Neural-network predictions for real and hypothetical materials (not calculations):

With ML-r2SCAN+rVV10 with HSE06 band edges, we obtain for Rb2HgO2 (001) on top of Rb2ZnCl4 (010) a ΔEc (Rb2HgO2 relative to Rb2ZnCl4) of 0.75 eV.
With ML-r2SCAN+rVV10 with HSE06 band edges, we obtain for tetragonal GeO2 (110) on top of rhombohedral LaAlO3 (10-14) a ΔEc (GeO2 relative to LaAlO3) of -1.19 eV.
With ML-r2SCAN+rVV10 with HSE06 band edges, we obtain for Fm-3m Tl2PtCl6(111) on F-43m CdTe(110) a ΔEc (Tl2PtCl6 relative to CdTe) of -0.51 eV.
Calculations on Mg2Ge (110) on top of TiP2S6 (100) with ML-r2SCAN+rVV10 with HSE06 band edges yield a ΔEc (Mg2Ge relative to TiP2S6) of -0.06 eV.
With ML-r2SCAN+rVV10 with HSE06 band edges, we obtain for InGaO3 (0001) on top of InSb (111)A a ΔEc (InGaO3 relative to InSb) of -0.30 eV.
Calculations on triclinic HfZrO4 (001) [baddeleyite (001)] on top of MoSe2 (0001), lattice match 2 with ML-r2SCAN+rVV10 with HSE06 band edges yield a ΔEc (HfZrO4 relative to MoSe2) of 1.28 eV.
With ML-r2SCAN+rVV10 with HSE06 band edges, we obtain for hexagonal CuI (11-20) on top of CsPbF3 (110), lattice match 2 a ΔEc (CuI relative to CsPbF3) of 0.31 eV.
Calculations on BaMg2Bi2 (0001) on top of Ag2SrTiS4 (100) (I-42m) with ML-r2SCAN+rVV10 with HSE06 band edges yield a ΔEc (BaMg2Bi2 relative to Ag2SrTiS4) of 0.20 eV.
Calculations on P42/mnm GeO2(100) on Pm-3m Ca3BiN(110) with ML-r2SCAN+rVV10 with HSE06 band edges yield a ΔEc (GeO2 relative to Ca3BiN) of -1.08 eV.
Calculations on BeF2 (10-10) on top of ZrGeO4 (001) with ML-r2SCAN+rVV10 with HSE06 band edges yield a ΔEc (BeF2 relative to ZrGeO4) of 2.74 eV.
Calculations on I-42d SiO2(100) on R-3m Ba3P2O8(0001) with ML-r2SCAN+rVV10 with HSE06 band edges yield a ΔEc (SiO2 relative to Ba3P2O8) of -3.21 eV.
With ML-r2SCAN+rVV10 with HSE06 band edges, we obtain for CuSbS2 (001) on top of HfS2 (0001) a ΔEc (CuSbS2 relative to HfS2) of 0.67 eV.
With ML-r2SCAN+rVV10 with HSE06 band edges, we obtain for P42/m PdS(001) on Fm-3m CdO(100) a ΔEc (PdS relative to CdO) of 0.61 eV.
Calculations on P63mc BeO(10-10) on I-42d CuAlS2(101) with ML-r2SCAN+rVV10 with HSE06 band edges yield a ΔEc (BeO relative to CuAlS2) of 3.20 eV.
Calculations on KLaO2 (0001) on top of tetragonal ZrO2 (101) with ML-r2SCAN+rVV10 with HSE06 band edges yield a ΔEc (KLaO2 relative to ZrO2) of 4.25 eV.
Calculations on SiS2 (100) on top of ferroelectric orthorhombic HfO2 (100) with ML-r2SCAN+rVV10 with HSE06 band edges yield a ΔEc (SiS2 relative to HfO2) of -0.92 eV.
With ML-r2SCAN+rVV10 with HSE06 band edges, we obtain for SrTiN2 (001) on top of ZnGa2O4 (100), lattice match 2 a ΔEc (SrTiN2 relative to ZnGa2O4) of 0.46 eV.
With ML-r2SCAN+rVV10 with HSE06 band edges, we obtain for MgTe2 (100) on top of Ba5Sb4 (100), lattice match 2 a ΔEc (MgTe2 relative to Ba5Sb4) of 0.43 eV.
Calculations on Pmn21 Cu2MgSiS4(010) on I23 Bi12SiO20(100) with ML-r2SCAN+rVV10 with HSE06 band edges yield a ΔEc (Cu2MgSiS4 relative to Bi12SiO20) of 1.12 eV.
Calculations on Te3SeO8 (001) on top of GaP (110) with ML-r2SCAN+rVV10 with HSE06 band edges yield a ΔEc (Te3SeO8 relative to GaP) of -0.30 eV.
Calculations on I4/mmm KAgO(110) on P-3m1 Pr2O3(0001) with ML-r2SCAN+rVV10 with HSE06 band edges (remark: 4f levels left out) yield a ΔEc (KAgO relative to Pr2O3) of -1.86 eV.
With ML-r2SCAN+rVV10 with HSE06 band edges, we obtain for AgInS2 (101) on top of SiO2 (100) (P41212) a ΔEc (AgInS2 relative to SiO2) of -3.21 eV.
Calculations on rhombohedral LaAlO3 (10-14) on top of tetragonal ZrO2 (001), lattice match 3 with ML-r2SCAN+rVV10 with HSE06 band edges yield a ΔEc (LaAlO3 relative to ZrO2) of 0.16 eV.
Calculations on Fd-3m C(100) on F-43m GaSb(100) with ML-r2SCAN+rVV10 with HSE06 band edges yield a ΔEc (C relative to GaSb) of 3.67 eV.